Surrogate-model predictions

ML-estimated HSE06 gives C on La's site next to N on O's site in hexagonal La2O3 (P-3m1) a binding energy (positive if they attract) (Fermi level at mid-gap) of 1.16 eV.
ML-HSE06 gives the complex formed by a calcium-for-indium substitution and a sulfur-for-oxygen substitution in cubic diindium trioxide a binding energy (positive if they attract) (between neutral defects) of 1.19 eV.
ML-HSE06 predicts that the complex formed by a calcium-for-zirconium substitution and a selenium-for-oxygen substitution in monoclinic zirconium(IV) oxide (P2<sub>1</sub>/c) has a binding energy (positive if they attract) (Ca_Zr(-2) + Se_O(+2) → Ca_Zr–Se_O(0)) of 1.49 eV.
ML-HSE06 gives the complex formed by a selenium-for-nitrogen substitution and a vacant nitrogen site in aluminium nitride a binding energy (positive if they attract) (Se_N(+1) + v_N(+1) → Se_N–v_N(+2)) of -0.11 eV.
ML-r2SCAN gives H migration by the interstitial mechanism in BAs (F-43m) (zinc-blende, charge +1) a migration barrier of 0.59 eV.
ML-r2SCAN predicts that rhenium diffusing interstitially in β-gallium sesquioxide (C2/m) (q=+5) has a migration barrier of 1.67 eV.
ML-estimated HSE06 gives the complex formed by an aluminum-for-titanium substitution and a beryllium-for-titanium substitution in rutile (titanium(IV) oxide) a binding energy (positive if they attract) (between neutral defects) of 0.61 eV.
estimated HSE06 predicts that Ta on Al's site next to interstitial N in alpha-Al2O3 (R-3c) has a binding energy (positive if they attract) (Ta_Al(+2) + N_i(+2) → Ta_Al–N_i(+4)) of -1.47 eV.
ML-HSE06 predicts that the complex formed by a boron-for-hafnium substitution and an indium-for-hafnium substitution in baddeleyite-type hafnium(IV) oxide has a binding energy (positive if they attract) (Fermi level at the conduction band's bottom) of -0.24 eV.
ML-predicted HSE06 gives the complex formed by a phosphorus-for-zinc substitution and chromium in an interstitial position in zinc monoselenide a binding energy (positive if they attract) (Fermi level at the conduction band's bottom) of 0.61 eV.
ML-predicted HSE06 predicts that the complex formed by a silver-for-aluminum substitution and an oxygen-for-arsenic substitution in aluminium arsenide has a binding energy (positive if they attract) (Ag_Al(0) + O_As(+1) → Ag_Al–O_As(+1)) of 1 eV.
ML-predicted r2SCAN predicts that vanadium diffusing interstitially in bulk 2H-moly disulfide (P6<sub>3</sub>/mmc) (q=0) has a migration barrier of 1.32 eV.